Surrogate-model predictions

When Fm-3m Cu(111) on Pm-3m TbHg(110) is calculated with estimated r2SCAN+rVV10, the work of interfacial separation is 2.6 J/m2.
We ran estimated r2SCAN+rVV10 on Pt2Si(100)/Ni3N(0001) and found that its work of interfacial separation is 3.8 J/m2.
When Cs2TeBr6(100)/SrO2(001) is calculated with estimated r2SCAN+rVV10, the work of interfacial separation is 0.2 J/m2.
We ran estimated r2SCAN+rVV10 on Pm-3m Ti3AlN(100) on P42/mnm GeO2(100) (remark: this method failed a lab check: work of separation) and found that its work of interfacial separation is 4.2 J/m2.
When Pt5Se4(001)/Cu(111) is calculated with estimated r2SCAN+rVV10, the work of interfacial separation is 1.9 J/m2.
When V3Sn(100)/NbPd3(101) is calculated with estimated r2SCAN+rVV10, the work of interfacial separation is 4.3 J/m2.
We ran estimated r2SCAN+rVV10 on Nb3B4(101)/NbTe2(20-1) and found that its work of interfacial separation is 1.9 J/m2.
When BaAg2(011)/Na(110) is calculated with estimated r2SCAN+rVV10, the work of interfacial separation is 0.6 J/m2.